Machine-learning estimates, not calculations

surrogate r²SCAN+rVV10 predicts that P63/mmc Cd(10-10) on Pnma GdGaO3(110) (remark: this method failed a lab check: work of separation) has an ideal work of separation of 0.67 J/m2.
surrogate r²SCAN+rVV10 predicts that P4/mmm PdHg(110) on Fd-3m NdMg2(110) has an ideal work of separation of 2.3 J/m2.
surrogate r²SCAN+rVV10 predicts that P-3m1 NiTe2(0001) on Ccce AuSn4(110) has an ideal work of separation of 0.6 J/m2.
surrogate r²SCAN+rVV10 predicts that NiTe2(0001)/TaO2(101) has an ideal work of separation of 0.92 J/m2.
surrogate r²SCAN+rVV10 predicts that Pd4S(110)/V2AlC(0001) has an ideal work of separation of 4.94 J/m2.
surrogate r²SCAN+rVV10 gives CrB(111)/TiAlN2(110) [rock salt (100)] an ideal work of separation of 2.19 J/m2.
surrogate r²SCAN+rVV10 gives GeAsSe(001)/Ba2HfS4(001) an ideal work of separation of 0.32 J/m2.
surrogate r²SCAN+rVV10 predicts that TiSe(10-10)/RbO(013) (remark: this method failed a lab check: work of separation) has an ideal work of separation of 0.24 J/m2.
surrogate r²SCAN+rVV10 predicts that Ga2Se3(010)/ZnSe(100) has an ideal work of separation of 0.49 J/m2.
surrogate r²SCAN+rVV10 gives MgAg(111)/ScSi(010) an ideal work of separation of 2.01 J/m2.
surrogate r²SCAN+rVV10 predicts that MoB2(10-14)/AlTi4N3(0001) has an ideal work of separation of 5.08 J/m2.
surrogate r²SCAN+rVV10 predicts that P42/nmc HgI2(001) on P4/nmm NaMgAs(001) has an ideal work of separation of 0.4 J/m2.